Calculated results with some random noise added

[approximate HSE] monoclinic HfO2 [P21/c], Ba on Hf's site next to F on O's site: (-/3-) defect level above the top of the valence band = 5.1 eV
[approximate HSE] HfZrO4 [Pc, no. 7], C on the O site, ordered alloy: (2+/2-) defect level above the top of the valence band = 3.15 eV
[approximate HSE] monoclinic Ga2O3, pair made of C on the O site and Sn on the Ga site: (+/-) defect level above the top of the valence band = 3.81 eV
[approximate HSE] HfSiO4 [I41/amd], Si on Hf's site next to Y on Hf's site: (-/2-) defect level above the top of the valence band = 5.05 eV
[approximate HSE] C-type Y2O3, pair made of Al on the Y site and N on the O site: (2+/0) defect level above the top of the valence band = 2.23 eV
[approximate HSE] diamond cubic Si, pair made of a Ge substitutional and a S substitutional: (2+/+) defect level above the top of the valence band = 1.04 eV
[approximate HSE] hexagonal La2O3 [P-3m1], N on O's site next to a vacancy of La: (3-/4-) defect level above the top of the valence band = 3.04 eV
[approximate HSE] zinc-blende GaAs [F-43m], As on Ga's site next to a vacancy of Ga (remark: As_Ga–v_Ga(+1) can rearrange into a lower defect; As_Ga–v_Ga can rearrange into a lower defect): (+/0) defect level above the top of the valence band = -0.14 eV
[approximate HSE] corundum (Al2O3), pair made of C on the O site and Y on the Al site: (+/0) defect level above the top of the valence band = 3.71 eV
[approximate HSE] monoclinic ZrO2, pair made of C on the O site and Sr on the Zr site: (2-/4-) defect level above the top of the valence band = 4.28 eV
[approximate HSE] zinc blende AlAs, Al vacancy defect (remark: v_Al(+1) can rearrange into a lower defect; v_Al can rearrange into a lower defect): (+/0) defect level above the top of the valence band = -0.13 eV
[approximate HSE] diamond (C), pair made of an As substitutional and a C interstitial: (2+/+) defect level above the top of the valence band = -0.07 eV
[approximate HSE] h-BN [P63/mmc], Si on B's site next to Si on B's site: (2+/+) defect level above the top of the valence band = 2.69 eV
[approximate HSE] cubic Sc2O3 [Ia-3], vacancy of O next to interstitial H (remark: the atom fills the vacancy): (+/0) defect level above the top of the valence band = 5.07 eV
[approximate HSE] quartz (SiO2) [P3221, no. 154], pair made of Mg on the Si site and Mg on the Si site (remark: Mg_Si–Mg_Si(-3) may not be converged; Mg_Si–Mg_Si(-4) may not be converged; Mg_Si–Mg_Si can rearrange into a lower defect): (3-/4-) defect level above the top of the valence band = 5.5 eV
[approximate HSE] wurtzite GaN [P63mc], O on N's site next to S on N's site: (2+/0) defect level above the top of the valence band = 3.09 eV
[approximate HSE] rhombohedral perovskite LaAlO3, pair made of Hf on the Al site and Hf on the Al site (remark: the host may rearrange around Hf_Al–Hf_Al(0); the host may rearrange around Hf_Al–Hf_Al(-1); at or just beyond a band edge in HSE06): (0/-) defect level above the top of the valence band = 5.2 eV
[approximate HSE] β-Si3N4 [P63/m, no. 176], pair made of Ge on the Si site and Ge on the Si site (remark: Ge_Si–Ge_Si(-4) has rearranged away from the named sites; Ge_Si–Ge_Si(-4) may not be converged; some electrons of Ge_Si–Ge_Si(-4) may be the host's own): (2-/4-) defect level above the top of the valence band = 5.55 eV
[approximate HSE] 2H-WSe2, pair made of O on the Se site and a W vacancy defect: (-/2-) defect level above the top of the valence band = 0.53 eV
[approximate HSE] ZrSiO4 [I41/amd, no. 141], pair made of La on the Zr site and La on the Zr site: (-/2-) defect level above the top of the valence band = 0.97 eV
[approximate HSE] 2H-MoS2 [P63/mmc, no. 194], pair made of Re on the Mo site and a S vacancy defect: (0/-) defect level above the top of the valence band = 0.67 eV
[approximate HSE] sinoite (Si2N2O), pair made of P on the Si site and H in an interstitial position (remark: P_Si–H_i(+2) is lower with its parts further apart): (2+/0) defect level above the top of the valence band = 2.79 eV
[approximate HSE] 4H-SiC [P63mc, no. 186], pair made of F on the C site and a Si vacancy defect: (2+/+) defect level above the top of the valence band = 0.53 eV
[approximate HSE] tetragonal SrTiO3, pair made of Sc on the Ti site and a Sr vacancy defect (remark: sensitive to the host's soft mode; the perfect host can distort, which the reference lacks; the host may rearrange around Sc_Ti–v_Sr(0)): (0/3-) defect level above the top of the valence band = 0.03 eV
[approximate HSE] InGaZnO4 [P2/m], Hf on In's site next to a vacancy of Zn, an ordered alloy (remark: the host may rearrange around Hf_In–v_Zn(+2); a lower state of Hf_In–v_Zn(+2) may be missing; the host may rearrange around Hf_In–v_Zn(+1)): (2+/+) defect level above the top of the valence band = 0.41 eV
[approximate HSE] bixbyite In2O3 [Ia-3, no. 206], pair made of C on the O site and F in an interstitial position (remark: C_O–F_i(+2) can rearrange into a lower defect; at or just beyond a band edge in HSE06): (2+/0) defect level above the top of the valence band = 2.97 eV
[approximate HSE] wurtzite AlN [P63mc], Ca on Al's site: (+/0) defect level above the top of the valence band = 0.63 eV